Estimates from a network trained on simulations (not calculations).

When monoclinic Ag-Zn-V compound Ag$_5$Zn$_6$V (C2/m) is calculated with ML-r2SCAN meta-GGA, the visible light transmittance of a 10 nm film is 17.0 %.

We ran ML-r2SCAN meta-GGA on trigonal Sc$_2$GaAs (scandium gallium arsenide) (P-3m1) and found that its visible light transmittance of a 10 nm film is 31.0 %.

When cubic Am$_3$As$_2$P (Fm-3m) is calculated with ML-r2SCAN meta-GGA, the visible light transmittance of a 10 nm film is 44.2 %.

We ran ML-r2SCAN meta-GGA on Ba2Zn4Ag2SnAu (Cm) and found that its visible light transmittance of a 10 nm film is 26.5 %.

When SrRuNi4 (I4/mcm) is calculated with ML-r2SCAN meta-GGA, the visible light transmittance of a 10 nm film is 22.3 %.

When orthorhombic NiCrTa$_3$SeS$_8$ (Imma) is calculated with ML-r²SCAN+rVV10, the visible light transmittance of a 10 nm film is 47.1 %.

We ran ML-r2SCAN meta-GGA on tetragonal Ag$_2$Cu$_2$GeTe (P-4m2) and found that its visible light transmittance of a 10 nm film is 45.9 %.

We ran ML-r2SCAN meta-GGA on monoclinic Os-Rh-Ir compound OsRh$_2$Ir$_3$ (C2/m) and found that its visible light transmittance of a 10 nm film is 8.9 %.

When SrTiIr (P4/nmm) is calculated with ML-r2SCAN meta-GGA, the visible light transmittance of a 10 nm film is 37.4 %.

When orthorhombic Pd-Pt compound PdPt$_4$ (Ccce) is calculated with ML-r2SCAN meta-GGA, the visible light transmittance of a 10 nm film is 17.9 %.

We ran ML-r2SCAN meta-GGA on orthorhombic Tb-Ag-Ga compound Tb$_3$Ag$_3$Ga$_8$ (Immm) and found that its visible light transmittance of a 10 nm film is 14.2 %.

We ran ML-r2SCAN meta-GGA on orthorhombic Mg-Zr-Ga-Al compound MgZrGaAl (Pmmm) and found that its visible light transmittance of a 10 nm film is 20.1 %.

When FeWZnGe (I-43m) is calculated with ML-r2SCAN meta-GGA, the visible light transmittance of a 10 nm film is 19.3 %.

When monoclinic Zr-Pd-Ti compound Zr$_2$Pd$_5$Ti$_5$ (Cm) is calculated with ML-r2SCAN meta-GGA, the visible light transmittance of a 10 nm film is 24.2 %.

When tetragonal Y-Zn-Pd compound YZn$_6$Pd$_2$ (P4/mmm) is calculated with ML-r2SCAN meta-GGA, the visible light transmittance of a 10 nm film is 28.2 %.

When hexagonal HfTiGe (hafnium titanium germanide) (P-62m) is calculated with ML-r2SCAN meta-GGA, the visible light transmittance of a 10 nm film is 28.2 %.

When monoclinic Nb-Pd-La compound NbPd$_8$La$_2$ (C2/m) is calculated with ML-r2SCAN meta-GGA, the visible light transmittance of a 10 nm film is 19.9 %.

When cubic Dy-Fe-Co compound Dy$_2$Fe$_3$Co (Im-3m) is calculated with ML-r2SCAN meta-GGA, the visible light transmittance of a 10 nm film is 21.6 %.

When tetragonal Cu-Rh-Pt compound Cu$_2$RhPt (P4mm) is calculated with ML-r2SCAN meta-GGA, the visible light transmittance of a 10 nm film is 18.8 %.

When CaZnAlNb2 (I-4m2) is calculated with ML-r2SCAN meta-GGA, the visible light transmittance of a 10 nm film is 21.5 %.

When Ti2IrGa3 (I-43m) is calculated with ML-r2SCAN meta-GGA, the visible light transmittance of a 10 nm film is 22.7 %.

When orthorhombic Sr-Ag-Zn-Mg compound SrAgZn$_2$Mg (Imm2) is calculated with ML-r2SCAN meta-GGA, the visible light transmittance of a 10 nm film is 41.8 %.

We ran ML-r2SCAN meta-GGA on hexagonal Ca-Rh-Sn compound CaRh$_3$Sn$_2$ (P6mm) and found that its visible light transmittance of a 10 nm film is 36.0 %.

We ran ML-r2SCAN meta-GGA on orthorhombic Nb-Mo compound NbMo$_2$ (Fmmm) and found that its visible light transmittance of a 10 nm film is 15.7 %.